Estimated by a model fitted to DFT

Compound  Symmetry  Case  Theory  Remark  Thermodynamic charge transition level (+1/0) from the valence band [eV]
monoclinic HfO2  P21/c  F on O's site next to Fe on Hf's site  ML-HSE06  shallow levels aren't counted  0.81